# Estimates from a network trained on simulations for real and hypothetical materials (not simulated directly)

We ran ML-r2SCAN+rVV10 on a (010) slab of monoclinic Cs₂Ga₂Te₅ [C2/c] and found that its ionization potential is 4.3 eV.

When a (101̄1) slab of trigonal YGaTeO₆ [P3̄1c] is calculated with ML-r2SCAN+U+rVV10, the ionization potential is 6.8 eV.

We ran ML-r2SCAN meta-GGA on the (100) surface of AcAgW2O8 [P2/c] and found that its ionization potential is 5.5 eV.

We ran ML-r2SCAN+D4 on a (110) slab of tetragonal K₂SrO₂ [I4/mmm] and found that its ionization potential is 2.7 eV.